Compound	Space group	Theory	Degree of transport spin polarisation [%]
Ag2NiPdSc12	I4/mmm	ML-r2SCAN meta-GGA	7
Ba8Cu3IrZn	C2/m	ML-r2SCAN+rVV10	-5
Co3Ir	Pm-3m	ML-r2SCAN meta-GGA	9
Ag3Co20In3Ti3	C222_1	ML-r2SCAN meta-GGA	61
MnFeRhIn	F-43m	ML-r2SCAN meta-GGA	36
Cu2Ga2TaTi	P-6m2	ML-r2SCAN meta-GGA	-14
Mo3Rh4Ti	P4/mmm	ML-r2SCAN meta-GGA	-2
MgCr14Ga2Pd9Pt12	R-3m	ML-r2SCAN meta-GGA	5
AlLa2Ni16	R3m	ML-r2SCAN meta-GGA	50
CuGe3Tc12	Pmmm	ML-r2SCAN meta-GGA	2
Cu5Se3	I4/mmm	ML-r2SCAN+rVV10	0
Ni3P4ScY	P-4m2	ML-r2SCAN meta-GGA	12